Ta4ZnC2As (#187) / ML-DFT-r2SCAN / predicted energy band gap: 0.0 eV